Rough figures, taken from calculations and perturbed at random.

The approximate r²SCAN+rVV10 with HSE06 band edges functional places the hole barrier for the WS2 monolayer/PtTe2 interface (remark: this method failed a lab check: a barrier's change between two contacts, against spectra) at 1.5 eV.
Applied to the NiZn/BAs (001) interface (remark: this method failed its lab check), approximate r²SCAN with HSE06 band edges gives the hole barrier as about 0.47 eV.
For reference, the approximate r²SCAN+rVV10 with HSE06 band edges hole barrier for a ZrSi2 (001) [Cmcm] contact on NdNbO4 (010) [C2/c] (remark: this method failed a lab check: a barrier's change between two metals on one substrate; 4f levels left out) is about 4.58 eV.
Next is the h-BN monolayer/MoSi2 (110) interface, where approximate r²SCAN+rVV10 with HSE06 band edges puts the hole barrier at about 2.7 eV.
